Learned estimates of DFT results for known or invented materials (not first-principles results):

crystal, space group, system, functional, remark, acceptor ionization energy (0/-) [eV]
CaS, "P6₃mc, No. 186", v_Ca, ML-DFT-HSE06, further charges may be stable, 1.4
ordered Ca₀.₅Sr₀.₅B₇, "Imma, No. 74", v_B, ML-r2SCAN with HSE06 band edges, further charges may be stable, 1.3